ML-r2SCAN+rVV10 gives the neutral Pb vacancy (VPb) in lead disulfide (space group #205) (μ_Pb at the Pb-rich limit) a formation enthalpy of 1.00 eV.
ML-r²SCAN predicts that the neutral Fe vacancy (VFe) in UFeGe₂ (space group #2) (μ_Fe at the Fe-rich limit) has a formation enthalpy of 0.43 eV.
ML-r²SCAN gives the neutral vanadium vacancy (Vac_V) in V₅Fe₆Zn (space group #71) (μ_V at the V-rich limit) a formation enthalpy of 2.11 eV.
ML-r2SCAN+rVV10 predicts that a neutral Te vacancy in Rh4Si3Te (space group Pm-3m) (Te-rich) has a formation enthalpy of 0.03 eV.
ML-r²SCAN predicts that a neutral Li vacancy in Li3TaO4 (space group C2/c) (Li-rich) has a formation enthalpy of 5.42 eV.
ML-r²SCAN gives a neutral Sb vacancy in Ba4Al2GeSb2As2O19 (space group Fm-3m) (Sb-rich) a formation enthalpy of 9.94 eV.
ML-r²SCAN predicts that the neutral C vacancy (Vac_C) in Pu₃V₃CdCu₂C₃ (space group #186) (μ_C at the C-rich limit) has a formation enthalpy of 2.32 eV.
ML-r²SCAN predicts that the neutral N vacancy (VN) in LiTa₅Ti₂N₈ (space group #12) (μ_N at the N-rich limit) has a formation enthalpy of 2.26 eV.
ML-r²SCAN predicts that the neutral Sc vacancy (VSc) in Sc₂Te₂Se (space group #44) (μ_Sc at the Sc-rich limit) has a formation enthalpy of 5.36 eV.
ML-r²SCAN gives the neutral In vacancy (VIn) in Gd₂Ru₂In (space group #127) (μ_In at the In-rich limit) a formation enthalpy of 2.49 eV.
ML-r²SCAN predicts that the neutral Al vacancy (VAl) in La₂AlSe₅ (space group #1) (μ_Al at the Al-rich limit) has a formation enthalpy of 3.22 eV.
ML-r2SCAN+rVV10 gives the neutral H vacancy (VH) in zinc dihydroxide (space group #164) (μ_H at the H-rich limit) a formation enthalpy of 2.25 eV.
ML-LDA predicts that the neutral Rh vacancy (VRh) in RhMo (space group #221) (μ_Rh at the Rh-rich limit) has a formation enthalpy of 2.95 eV.
ML-r²SCAN gives the neutral O vacancy (VO) in NaPd₆O₈ (space group #200) (μ_O at the O-rich limit) a formation enthalpy of 2.49 eV.
ML-r²SCAN gives the neutral Sr vacancy (VSr) in SrPtS₂ (space group #63) (μ_Sr at the Sr-rich limit) a formation enthalpy of 5.95 eV.
ML-r2SCAN+rVV10 predicts that the neutral Ba vacancy (VBa) in ordered Ba₀.₂Ca₀.₈Se (space group #12) (μ_Ba at the Ba-rich limit) has a formation enthalpy of 6.78 eV.
ML-r²SCAN predicts that the neutral C vacancy (VC) in Ta₂WC₂ (space group #12) (μ_C at the C-rich limit) has a formation enthalpy of 1.20 eV.
ML-r2SCAN+rVV10 predicts that the neutral Te vacancy (VTe) in Bi₂SbTe (space group #166) (μ_Te at the Te-rich limit) has a formation enthalpy of 0.66 eV.
ML-r²SCAN predicts that the neutral Zn vacancy (VZn) in ZrNb₃Zn₈ (space group #156) (μ_Zn at the Zn-rich limit) has a formation enthalpy of 1.89 eV.
ML-r²SCAN predicts that the neutral Zn vacancy (VZn) in Al₂Ni₅Zn₅ (space group #47) (μ_Zn at the Zn-rich limit) has a formation enthalpy of 1.25 eV.
ML-r²SCAN predicts that a neutral O vacancy in KAlSn2(BO3)4 (space group R-3) (O-rich) has a formation enthalpy of 5.24 eV.
ML-r2SCAN+U gives the neutral O vacancy (VO) in lithium chromium titanium oxide (space group #15) (μ_O at the O-rich limit) a formation enthalpy of 5.55 eV.
ML-r²SCAN predicts that the neutral Bi vacancy (VBi) in BaBi₂O₄ (space group #2) (μ_Bi at the Bi-rich limit) has a formation enthalpy of 4.70 eV.
ML-r²SCAN predicts that the neutral Pt vacancy (VPt) in Y₃Pt₂Au (space group #65) (μ_Pt at the Pt-rich limit) has a formation enthalpy of 2.44 eV.